Approximate values: calculated results with some random noise added.

Note that the approximate hybrid DFT (HSE06) complex binding energy (energy released on pairing) for (Ti_Hf-Hᵢ)⁺ from Ti_Hf⁰ + Hᵢ⁺ for the Ti-H pair (Ti_Hf–Hᵢ) in monoclinic HfO₂ is 0.3 eV.
Within the approximate hybrid DFT (HSE06) approximation, the complex binding energy (energy released on pairing) for (Mg_Si-Hᵢ)⁰ from Mg_Si⁻ + Hᵢ⁺ for the Mg-H pair (Mg_Si–Hᵢ) in β-Si₃N₄ takes the value about 1.36 eV.
Our approximate DFT (r2SCAN) estimate of the complex binding energy (energy released on pairing) for (B_Si-Siᵢ)⁺ from B_Si⁻ + Siᵢ²⁺ for B on Si's site next to interstitial Si in diamond cubic Si (Fd-3m) is about 0.95 eV.
Approximate DFT (r2SCAN) | the C-C pair (C_Al–C_Al) in corundum (Al₂O₃) (remark: C_Al–C_Al(-4) may not be converged; the host may rearrange around C_Al(-3)) | complex binding energy (energy released on pairing) for (C_Al-C_Al)⁴⁻ from C_Al³⁻ + C_Al⁻ | 4.7 eV
